ML-r2SCAN with HSE06 band edges gives a TiCu/In2AsP (001) Schottky contact (remark: this method failed a lab check) an electron barrier of -0.11 eV.

ML-r2SCAN with HSE06 band edges gives a TiCu/ZnSe (001) Schottky contact (remark: this method failed a lab check) an electron barrier of 0.94 eV.

ML-r2SCAN with HSE06 band edges predicts that a LaRu2/CdZnTe2 (110) Schottky contact (remark: this method failed a lab check) has an electron barrier of 0.17 eV.

ML-r2SCAN with HSE06 band edges predicts that a Ti3Pt5/O-terminated diamond (110) Schottky contact (remark: this method failed a lab check) has an electron barrier of 3.17 eV.